{"formula": "Ge–a-Hf0.9Sc0.1O1.95 interface", "xc": "ML-r2SCAN with hybrid band edges", "remark": "a learned potential made the glass; this method failed a lab check", "ΔEc (Hf0.9Sc0.1O1.95 relative to Ge) [eV]": 2.71}
{"formula": "orthorhombic Sr2ZnP2", "sg": "Ibam", "case": "(1 0 1) surface plane", "xc": "ML-r2SCAN meta-GGA", "surface energy γ [J m⁻²]": 0.70}
{"formula": "amorphous Nb44P38Fe18 oxide", "xc": "ML-r2SCAN+rVV10", "remark": "a learned potential made the glass", "elastic modulus (E) [GPa]": 60}
{"formula": "1L HfS2/Al(100) interface", "xc": "ML-r2SCAN+rVV10 with HSE06 band edges", "remark": "this method failed a lab check", "n-type barrier height [eV]": 0.31}
{"formula": "SrZr5O11", "sg": "P21/c", "xc": "ML-r2SCANh", "ε(0)": 18.1}
{"formula": "Ta2SbO7", "sg": "C2/c", "case": "(20-1) surface", "xc": "ML-r2SCAN+rVV10", "ionization potential (IP) [eV]": 6.75}
{"formula": "Ba3In3N5", "sg": "C2/c", "case": "neutral N vacancy, N-rich", "xc": "ML-r2SCAN meta-GGA", "formation enthalpy [eV]": 0.52}
{"formula": "amorphous Zn–Si–Hf–Ta–O (23.6 at.% Zn, 10.6 at.% Si, 3.7 at.% Hf, 2.9 at.% Ta and 59.3 at.% O)", "xc": "ML-r2SCAN meta-GGA", "remark": "a learned potential made the glass", "static dielectric constant": 11.2}
{"formula": "AlN(10-10) (P6_3mc) with a LiI(111) (Fm-3m) overlayer", "xc": "ML-r2SCAN+rVV10", "remark": "this method failed a lab check", "W_sep [J m⁻²]": 0.85}
{"formula": "orthorhombic GaCl2", "sg": "Pnna", "xc": "ML-r2SCAN and r2SCAN+rVV10", "ε_inf": 3.42}
{"formula": "orthorhombic Ba4AlNbO8", "sg": "Cmmm", "case": "(0 1 0) surface plane, from the bulk band edges", "xc": "ML-HSE06 hybrid DFT", "ionization potential (IP) [eV]": 3.76}
{"formula": "tetragonal InMn11Ga", "sg": "P4/nmm", "xc": "ML-r2SCAN meta-GGA", "bulk modulus B0 [GPa]": 71}